P42/mnm MoO2(100) on P-4m2 AlGaAs2(100) [zincblende (110)] | ML-r²SCAN+rVV10 with HSE06 band edges (remark: this method failed a lab check) | φBn 1.31 eV
hexagonal Sr (0001) deposited on orthorhombic Ba2ZnBi2 (110) | ML-r²SCAN+rVV10 with HSE06 band edges (remark: this method failed a lab check) | φBn 0.02 eV
orthorhombic IrGe (001) deposited on rhombohedral B6O (10-11), fit 2 | ML-r²SCAN+rVV10 with HSE06 band edges (remark: this method failed a lab check) | φBn 1.74 eV
hexagonal Nb2AlC (0001) deposited on trigonal La2O3 (01-11) | ML-r²SCAN+rVV10 with HSE06 band edges (remark: this method failed a lab check) | φBn 1.11 eV